Calculated results with some random noise added

approximate HSE06 predicts that a complex of substitutional Bi on the Si sublattice and interstitial Ni in silicon has a binding energy with the Fermi level at the conduction band's bottom of 0.49 eV.

approximate HSE06 predicts that Ge on the Si sublattice in the first coordination shell of a vacant Si site in alpha-quartz SiO2 (P3221) (remark: Ge_Si–v_Si can rearrange into a lower defect) has a binding energy, neutral complex from neutral partners of 0.6 eV.

approximate HSE06 gives Al substituting for Zr paired with an extra, interstitial H atom in HfZrO4 (Pc) (an ordered alloy) a binding energy (positive if they attract) (between neutral defects) of 5.04 eV.

approximate HSE06 predicts that a defect pair of a fluorine-for-carbon substitution and a vanadium-for-silicon substitution in 4H-CSi has a binding energy (positive if they attract) (F_C(0) + vanadium_Si(-1) → F_C–vanadium_Si(-1)) of 1.13 eV.

approximate HSE06 predicts that F on O's site next to In on Hf's site in monoclinic HfO2 has a Fermi-level-dependent binding energy at the conduction band's bottom of 1.38 eV.

approximate HSE06 gives a nearest-neighbor pair of O replacing a N atom and Cd in place of one Ga atom in wurtzite GaN (P63mc) a binding energy of the pair in charge state 0 of 0.83 eV.

approximate HSE06 gives an empty O lattice site adjacent to C occupying one Al site in α-Al2O3 (remark: C_Al–v_O(-1) can rearrange into a lower defect; C_Al–v_O(-2) can rearrange into a lower defect; C_Al–v_O can rearrange into a lower defect) a (-1/-2) level measured from the valence band maximum of 6.33 eV.

approximate HSE06 predicts that the nearest-neighbour pair of Ti substituting for Zr and one Si atom in place of a host Zr atom in monoclinic ZrO2 has a charge-conserving binding energy for Si_Zr(0) + Ti_Zr(-1) → Si_Zr–Ti_Zr(-1) of 0 eV.

approximate HSE06 predicts that a nearest-neighbor pair of substitutional nitrogen on the oxygen sublattice and a N_O substitution in wurtzite ZnO has a binding energy (attraction positive) for N_O(-1) + N_O(0) → N_O–N_O(-1) of 0.43 eV.

approximate HSE06 predicts that substitutional nitrogen on the oxygen sublattice next to a vacancy on the oxygen site in InGaZnO4 (P2/m) (an ordered alloy) has a transition level above valence band (+1/-1) of 3.69 eV.